# Values estimated by a neural network for real and hypothetical materials (not first-principles results)

We ran ML-r2SCAN+rVV10 on Ba6Mg3Al8SbAs13 (space group Cmc21) (at 300 K) and found that its wavenumber below which vibrational modes carry 90% of the heat current is 125 cm^-1.
We ran ML-r2SCAN on SrSiF6 (space group #166) (T = 300 K) and found that its wavenumber below which vibrational modes carry 90% of the heat current is 360 cm^-1.
When Fe2K6TeO8 (space group #21) (T = 300 K) is calculated with ML-r2SCAN+U, the wavenumber below which vibrational modes carry 90% of the heat current is 202 cm^-1.
When ScYOSe2 (space group #129) (T = 300 K) is calculated with ML-r2SCAN, the wavenumber below which vibrational modes carry 90% of the heat current is 316 cm^-1.
When GaCuAgF6 (space group #15) (T = 300 K) is calculated with ML-r2SCAN+U, the wavenumber below which vibrational modes carry 90% of the heat current is 196 cm^-1.
We ran ML-r2SCAN on SnMn2Mg2S5 (space group #79) (T = 300 K) and found that its wavenumber below which vibrational modes carry 90% of the heat current is 149 cm^-1.
When MnAg2SiTe3S (space group #8) (T = 300 K) is calculated with ML-r2SCAN, the wavenumber below which vibrational modes carry 90% of the heat current is 75 cm^-1.
When TaMnPb2O6 (space group #160) (T = 300 K) is calculated with ML-r2SCAN+U, the wavenumber below which vibrational modes carry 90% of the heat current is 275 cm^-1.
When Ca2Nb2O7 (space group C2/m) (at 300 K) is calculated with ML-r2SCAN, the wavenumber below which vibrational modes carry 90% of the heat current is 223 cm^-1.
We ran ML-r2SCAN on Ba3Te2O9 (space group #167) (T = 300 K) and found that its wavenumber below which vibrational modes carry 90% of the heat current is 334 cm^-1.
We ran ML-r2SCAN+rVV10 on Sr2MgP2 (space group Ibam) (at 300 K) and found that its wavenumber below which vibrational modes carry 90% of the heat current is 168 cm^-1.
We ran ML-r2SCAN+rVV10 on Bi2MgCaBa (space group #36) (T = 300 K) and found that its wavenumber below which vibrational modes carry 90% of the heat current is 81 cm^-1.
When FeMgS2 (space group #53) (T = 300 K) is calculated with ML-r2SCAN, the wavenumber below which vibrational modes carry 90% of the heat current is 127 cm^-1.
When Na4PbO4 (space group P-1) (at 300 K) is calculated with ML-r2SCAN, the wavenumber below which vibrational modes carry 90% of the heat current is 125 cm^-1.
When CrU2Li4O11 (space group #1) (T = 300 K) is calculated with ML-r2SCAN, the wavenumber below which vibrational modes carry 90% of the heat current is 216 cm^-1.
We ran ML-r2SCAN on SnBa4S5 (space group #79) (T = 300 K) and found that its wavenumber below which vibrational modes carry 90% of the heat current is 100 cm^-1.